formula	functional	remark	electron barrier from the first layer into the second [eV]
β-Al1.25In0.25Ga0.5O3/β-Al1.5Ga0.5O3, pseudomorphic on β-Sc2O3(−201)	an ML model of a dielectric-dependent hybrid+SOC	this method failed a lab check	0.50
AgNbO3/LaLuO3, pseudomorphic on LaScO3(001)	an ML model of a dielectric-dependent hybrid+SOC	this method failed a lab check	3.95
SrHfO3/KNbO3, pseudomorphic on LaScO3(001)	an ML model of a dielectric-dependent hybrid+SOC	this method failed a lab check	-3.00
SrTiO3/CaSnO3 on Sr0.5Ca0.5ZrO3(001)	an ML model of a dielectric-dependent hybrid+SOC	this method failed a lab check	0.21
KNbO3/SrHf0.75Sn0.25O3 on LaScO3(001)	an ML model of a dielectric-dependent hybrid+SOC	this method failed a lab check	3.26
K0.5Na0.5NbO3/SrGeO3 on Ba0.5Pb0.5TiO3(001)	an ML model of a dielectric-dependent hybrid+SOC	this method failed a lab check	-0.80
BiLuO3/SrSnO3, pseudomorphic on K0.5Ag0.5Ta0.75Sb0.25O3(001)	an ML model of a dielectric-dependent hybrid+SOC	this method failed a lab check	-0.94
SrSnO3/CaTiO3, pseudomorphic on BaTiO3(001)	an ML model of a dielectric-dependent hybrid+SOC	this method failed a lab check	0.01
β-Ga2O3/β-AlIn0.25Ga0.75O3 on β-Al1.25In0.25Ga0.5O3(010)	an ML model of a dielectric-dependent hybrid+SOC	this method failed a lab check	0.62
Sr0.5Pb0.5TiO3/LaGaO3, pseudomorphic on BiScO3(001)	an ML model of a dielectric-dependent hybrid+SOC	this method failed a lab check	1.80
β-Al1.5Ga0.5O3/β-Al0.75In0.25GaO3, pseudomorphic on β-Al0.75Ga1.25O3(001)	an ML model of a dielectric-dependent hybrid+SOC	this method failed a lab check	-0.93
PbHfO3/KTaO3, pseudomorphic on LaScO3(001)	an ML model of a dielectric-dependent hybrid+SOC	this method failed a lab check	-0.52
PbHfO3/SrHf0.25Ge0.75O3 on PbHfO3(001)	an ML model of a dielectric-dependent hybrid+SOC	this method failed a lab check	-0.52
β-Al0.75Sc0.5Ga0.75O3/β-Al0.75In0.25GaO3, pseudomorphic on β-Ga2O3(010)	an ML model of a dielectric-dependent hybrid+SOC	this method failed a lab check	-0.78
β-Al1.25In0.25Ga0.5O3/β-Al0.25In0.5Ga1.25O3, pseudomorphic on β-In0.25Ga1.75O3(010)	an ML model of a dielectric-dependent hybrid+SOC	this method failed a lab check	-0.96
PbHfO3/BaZr0.75Sn0.25O3 on SrSn0.5Ti0.5O3(001)	an ML model of a dielectric-dependent hybrid+SOC	this method failed a lab check	1.26